B2SeS2 [Immm], B migration by the interstitial mechanism, charge: 3, path: the easiest by ML-r2SCAN+rVV10 on a learned potential's paths => E_mig 0.76 eV
C11H8Cl4N3ORe [#2], oxygen diffusion via vacancies, ion charge: -2, path: the easiest by ML-r2SCAN on a learned potential's paths => E_mig 1.42 eV
Ba2Sr4Sn3O12 [P-31m], Sr migration by the vacancy mechanism, charge: 2, path: the easiest by ML-HSE06 on a learned potential's paths => E_mig 1.53 eV
Y4AlV2Si2C2 [Cm], Al migration by the interstitial mechanism, path: the easiest by ML-r2SCAN on a learned potential's paths => E_mig 0.54 eV
Cu3TaTeS3 [#160], diffusion of interstitial copper, ion charge: 1, path: the easiest by ML-r2SCAN on a learned potential's paths => E_mig 0.22 eV
ordered Ga0.875In0.125As [#216], diffusion of interstitial indium, ion charge: 3, path: the easiest by ML-r2SCAN on a learned potential's paths => E_mig 0.82 eV
Ba28Sc6SiC35 [C2/m], Ba migration by the vacancy mechanism, path: the easiest by ML-r2SCAN on a learned potential's paths => E_mig 0.85 eV
Ti2La [#164], titanium diffusion via vacancies, path: the easiest by ML-r2SCAN on a learned potential's paths => E_mig 0.56 eV
Bi2O3 [#14], oxygen diffusion via vacancies, ion charge: -2, path: the easiest by ML-r2SCAN on a learned potential's paths => E_mig 0.73 eV
LaTaO4 [#60], oxygen diffusion via vacancies, ion charge: -2, path: the easiest by ML-r2SCAN on a learned potential's paths => E_mig 0.56 eV
GaAlAs2 [P-4m2], Al migration by the interstitial mechanism, charge: 3, path: the easiest by ML-HSE06 on a learned potential's paths => E_mig 1.01 eV
bcc Hf, hafnium diffusion via vacancies, path: the easiest by ML-r2SCAN on a learned potential's paths => E_mig 0.54 eV
Ca6ZrO8 [#225], calcium diffusion via vacancies, ion charge: 2, path: the easiest by ML-r2SCAN on a learned potential's paths => E_mig 1.16 eV
ordered Hg0.5Zn0.5Se [#115], zinc diffusion via vacancies, ion charge: 2, path: the easiest by ML-HSE06 on a learned potential's paths => E_mig 1.22 eV
CaGeO3 [#19], calcium diffusion via vacancies, ion charge: 2, path: the easiest by ML-r2SCAN on a learned potential's paths => E_mig 1.28 eV
MgAl2C2 [#156], diffusion of interstitial carbon, path: the easiest by ML-HSE06 on a learned potential's paths => E_mig 1.16 eV
W2Si3P6Se [#156], selenium diffusion via vacancies, ion charge: -2, path: the easiest by ML-HSE06 on a learned potential's paths => E_mig 2.37 eV
InAl2Sb3 [#9], diffusion of interstitial aluminum, ion charge: 2, path: the easiest by ML-HSE06 on a learned potential's paths => E_mig 0.80 eV
CaMgTe2 [#227], calcium diffusion via vacancies, ion charge: 2, path: the easiest by ML-r2SCAN+rVV10 on a learned potential's paths => E_mig 1.25 eV
V2AlN [#194], diffusion of interstitial aluminum, path: the easiest by ML-r2SCAN on a learned potential's paths => E_mig 0.30 eV
Ti2V2C3 [#12], diffusion of interstitial carbon, path: the easiest by ML-r2SCAN on a learned potential's paths => E_mig 1.84 eV
Cu2PdSnS4 [#121], copper diffusion via vacancies, ion charge: 1, path: the easiest by ML-HSE06 on a learned potential's paths => E_mig 0.86 eV
TiAl12 [#204], diffusion of interstitial aluminum, path: the easiest by ML-r2SCAN on a learned potential's paths => E_mig 0.37 eV
LaSmMo2S4O4 [#2], oxygen diffusion via vacancies, ion charge: -2, path: the easiest by ML-r2SCAN on a learned potential's paths => E_mig 0.90 eV
Cu3Pd [#223], copper diffusion via vacancies, path: the easiest by ML-r2SCAN on a learned potential's paths => E_mig 0.61 eV
Mg5Ta2Nb2O15 [C2/m], Mg migration by the vacancy mechanism, charge: 2, path: the easiest by ML-r2SCAN on a learned potential's paths => E_mig 1.34 eV
AgSn2 [#141], diffusion of interstitial tin, path: the easiest by ML-r2SCAN on a learned potential's paths => E_mig 0.04 eV
Hf10Mn9V6Cr5 [#174], diffusion of interstitial manganese, path: the easiest by ML-r2SCAN on a learned potential's paths => E_mig 0.74 eV
La2Mo2O9 [#2], lanthanum diffusion via vacancies, ion charge: 3, path: the easiest by ML-r2SCAN on a learned potential's paths => E_mig 2.38 eV
Co2SiO4 [Pnma], Co migration by the vacancy mechanism, charge: 2, path: the easiest by ML-r2SCAN+U on a learned potential's paths => E_mig 0.72 eV
Ca2NiMoO6 [#225], oxygen diffusion via vacancies, ion charge: -2, path: the easiest by ML-HSE06 on a learned potential's paths => E_mig 0.83 eV
ordered Cd0.5Zn0.5Se [#115], diffusion of interstitial selenium, path: the easiest by ML-HSE06 on a learned potential's paths => E_mig 0.35 eV